Surrogate-model predictions

Pnma ZrPtGe(001) on P63/mmc Er(10-11) by ML-predicted r2SCAN+rVV10 → separation work 3.63 J/m²
hexagonal TaGe2(10-11)/hexagonal Hf(10-10) interface by ML-predicted r2SCAN+rVV10 → separation work 3.82 J/m²